{"compound": "monoclinic CaZnIrO₅", "space_group": "#15", "method": "ML-r²SCAN", "estimated band gap [eV]": 0.44}
{"compound": "rhombohedral Cs₂ZnMo₂O₈ (011̄5)", "space_group": "#166", "method": "ML-r²SCAN", "specific surface energy [J m-2]": 0.23}
{"compound": "tetragonal CrO₂(101)/hexagonal V₂AlC(0001) junction", "method": "ML-r2SCAN+rVV10", "remark": "this method failed a lab check", "work of separation (WoS) [J m-2]": 5.14}
{"compound": "tetragonal Rb₃Ca₂IBrF₅", "space_group": "#139", "method": "ML-r²SCAN", "r2SCAN-calculated ε_inf": 2.49}
{"compound": "monoclinic SrCdCl₄", "space_group": "#12", "method": "ML-r2SCAN+rVV10", "electron effective mass [m₀]": 0.50}
{"compound": "orthorhombic TbWO₃", "space_group": "#62", "method": "ML-r2SCAN+U", "remark": "without LO-TO splitting", "maximum zone-center phonon frequency (no LO-TO splitting) [1/cm]": 684}
{"compound": "trigonal SnPt₂O₆", "space_group": "#162", "method": "ML-r²SCAN", "K0 [GPa]": 217}
{"compound": "hexagonal manganese antimonide", "space_group": "#194", "method": "ML-PBEsol", "bulk resistivity at room temperature [μΩ·cm]": 20.1}
{"compound": "orthorhombic TiV₂O₄", "space_group": "#62", "system": "300 K", "method": "ML-r2SCAN+U", "κ_lat without phonon-isotope scattering [W m⁻¹ K⁻¹]": 13.8}
{"compound": "cubic Sr₂CoRuO₆", "space_group": "#225", "method": "ML-HSE06", "estimated band gap [eV]": 2.01}
{"compound": "AlHfOx glass (Al:Hf = 53:47)", "method": "ML-r2SCAN+rVV10", "remark": "a learned potential made the glass", "formation energy [eV per atom]": -3.48}
{"compound": "orthorhombic La₂Ce₂Al₁₈Fe₄Ge", "space_group": "#47", "method": "ML-r²SCAN", "G-modulus [GPa]": 73}